Machine-learning estimates, not calculations

The complex formed by iron replacing gallium and an indium-site vacancy in CuAu-type InGaAs2 (ordered mixed crystal) was studied in ML-estimated HSE06, where its binding energy E_b ((Fe_Ga-V_In)[2−] formed from Fe_Ga[−] + V_In[−], energy cost of separating the pair) equals 0.09 eV.
Within ML-HSE06, the complex formed by phosphorus replacing nitrogen and tungsten replacing gallium in wurtzite gallium nitride (P6_3mc) is found to have a binding energy E_b ((P_N-W_Ga)[3+] formed from P_N[0] + W_Ga[3+], energy cost of separating the pair) of 0.23 eV.